P solute in Pt at 550 K by ML-r2SCAN meta-GGA → grain boundary segregation free energy -1.45 eV
F in Co at 600 K by ML-r2SCAN meta-GGA → grain boundary segregation free energy -1.29 eV